NaTl2WF6 (C2/m); ML-HSE06 hybrid DFT; predicted minimum direct band gap: 1.82 eV
Au9Pd3Al4Sc8 (Pmmm, #47); ML-r2SCAN meta-GGA; lowest unscreened intraband plasma energy over electric-field directions: 2.30 eV
Zn3Ba8Te8As7P3 (Pmmn, #59); ML-r2SCAN+rVV10; crystallographic density D_x: 5.45 g/cm^3
C5H8Cu2N4 (Pna2_1, #33); ML-r2SCAN + spin-orbit coupling; SOC-corrected r2SCAN band gap: 2.52 eV
RbLiPbO3 (Cmcm); ML-r2SCAN+rVV10; cell volume per atom: 15.1 Å3/atom
In2PtMg (Cmcm, #63); ML-r2SCAN meta-GGA; stiffness coefficient c66: 25.1 GPa
Ni10Co6Ga18Zn18Mn3 (Immm, #71); ML-r2SCAN meta-GGA; largest site-resolved magnetic moment: 3.74 μB
CoHoB5O10 (P2_1/c, #14); ML-r2SCAN+U; longitudinal speed of sound: 7.33 km/s
FeLi2C3F13 (P6_3/mmc, #194); ML-HSE06 hybrid DFT; electronic polarizability volume: 12.8 Å³ per formula unit
Zr6Y6Sb6H7 (C2/m, #12); ML-r2SCAN+rVV10; crystallographic density D_x: 6.42 g/cm^3
Ti3CdAc2O10 (I-4m2, #119); ML-r2SCAN meta-GGA; E_g (r2SCAN, no SOC): 2.52 eV
MgGaBPd2 (P-3m1, #164); ML-r2SCAN meta-GGA; bulk modulus under hydrostatic loading: 121 GPa
Ta3InTeO12 (P21); ML-r2SCAN meta-GGA; IR intensity of the most intense mode: 2464 km/mol
ZrRu2 (P63/mmc); ML-r2SCAN meta-GGA; T_lum (film thickness 10 nm): 11.1 %
Ba2Pd5In4 (Fmmm); ML-r2SCAN+rVV10; energy of cohesion: 4.01 eV atom⁻¹
SnBPSe2S2 (P21); ML-r2SCAN+rVV10 and r2SCAN; binding energy of the hole polaron: 38 meV